Learned estimates of DFT results for real and hypothetical materials (not first-principles results).

Task: estimate the ML-r²SCAN result for HoPd3S4 in Pm-3n.
Answer: shear modulus 30 GPa